Machine-learning estimates, not calculations

Crystal; Theory; Remark; Work of separation [J/m²]
MoSi₂ (101) with an AgMg (110) overlayer; ML-r2SCAN+rVV10; this method has passed no lab check, and failed one on pairs that react; 2.2
Ru (101̄0) (P6₃/mmc) on AlTaO₄ (010) (Pbcn); ML-r2SCAN+rVV10; this method failed a lab check: work of separation; 1.7
BeO (112̄0) with a V (110) overlayer; ML-r2SCAN+rVV10; this method failed a lab check: a work of adhesion's change between two substrates; 1.5
YCo₅ (0001) (P6/mmm) on Hf₃AlN (001) (Cmcm); ML-r2SCAN+rVV10; -; 4.1
Pnma Ru2Si(010) on Cmcm NbB(001); ML-r2SCAN+rVV10; -; 4.7
Hf₃AlN (001) (Cmcm) on MgBr₂ (0001) (P3̄m1); ML-r2SCAN+rVV10; this method failed a lab check: work of separation; 0.4
P63/mmc Ti3Al(10-10) on P63/mmc TaS2(0001); ML-r2SCAN+rVV10; -; 3.1
Pd (111) (Fm3̄m) on Ni₂Si (001) (Pnma); ML-r2SCAN+rVV10; -; 4.5
Fddd TiSi2(001) on Pnma YCuS2(100); ML-r2SCAN+rVV10; this method failed a lab check: work of separation; 1
P6/mmm AlB2(0001) on I4/mcm Hf2Ge(211); ML-r2SCAN+rVV10; -; 3.9
I-42d MgGeAs2(100) on Pm-3m RbAu(100); ML-r2SCAN+rVV10; -; 1.2
TaNi₃ (010) (Pmmn) on LaPd₃ (110) (Pm3̄m); ML-r2SCAN+rVV10; -; 4
P63/mmc Ru(10-11) on P6/mmm MgB2(10-11); ML-r2SCAN+rVV10; -; 4.3
P6/mmm YGa2(10-11) on P4/mmm FePt(001); ML-r2SCAN+rVV10; -; 3.6
C (0001) (P6₃/mmc) on Sb₂TeSe₂ (0001) (R3m); ML-r2SCAN+rVV10; this method failed a lab check: work of separation; 0.3
LuPd (110) (Pm3̄m) on NdBO₃ (101) (Pnma); ML-r2SCAN+rVV10; this method failed a lab check: work of separation; 1.4
NaF (001) with an AgMg (110) overlayer; ML-r2SCAN+rVV10; this method failed a lab check: a work of adhesion's change between two substrates; 0.4
Fd-3m TiW(100) [bcc (100)] on Fm-3m Rh(100); ML-r2SCAN+rVV10; -; 5.7
zinc blende-type SiC (110) with an In (101) overlayer; ML-r2SCAN+rVV10; this method failed its lab check; 1.9
Pm-3n V3Sn(110) on Im-3m Na(110); ML-r2SCAN+rVV10; -; 1.2
ZrAl₃ (001) (I4/mmm) on MgSb₂O₆ (001) (P4₂/mnm); ML-r2SCAN+rVV10; this method failed a lab check: work of separation; 4.4
PdAs₂ (110) (Pa3̄) on Al (100) (Fm3̄m); ML-r2SCAN+rVV10; -; 1.9
CoB (001) (Pnma) on CaSO₄ (001) (Cmcm); ML-r2SCAN+rVV10; this method failed a lab check: work of separation; 0.6
LaZn (110) (Pm3̄m) on SnO (001) (P4/nmm); ML-r2SCAN+rVV10; this method failed a lab check: work of separation; 0.8
CuZn(110) on NaCl(001) (rock salt structure); ML-r2SCAN+rVV10; this method failed a lab check: a work of adhesion's change between two substrates; 0.4
P4/mmm NbRu(101) on I4/mmm Ba2ZrO4(001); ML-r2SCAN+rVV10; this method failed a lab check: work of separation; 1.6
KTaO₃ (100) (Pm3̄m) on AgIn₅Se₈ (001) (P4̄2m); ML-r2SCAN+rVV10; -; 0.4
P4/mmm NbRu(111) on I4/mmm ZrAl3(101); ML-r2SCAN+rVV10; -; 4.4
PdGe (011) (Pnma) on Mo₂N (001) (I4₁/amd); ML-r2SCAN+rVV10; -; 2.5
Pmmn RuB2(110) on I4/m Ga2Te5(101); ML-r2SCAN+rVV10; this method failed a lab check: work of separation; 1.3
Nd₂O₃ (0001) (P3̄m1) on Cu₂HgSiSe₄ (010) (Pmn2₁); ML-r2SCAN+rVV10; -; 0.7
SrMg₂Sb₂ (0001) (P3̄m1) on GaPO₄ (0001) (P3₁21); ML-r2SCAN+rVV10; -; 2.3